Estimated by a model fitted to DFT

* monoclinic O2Zr (P2_1/c, no. 14), Re(Zr)–Ni(i): surrogate DFT-HSE06 binding energy (positive if they attract) (Re_Zr(+2) + Ni_i(+1) → Re_Zr–Ni_i(+3)) -0.06 eV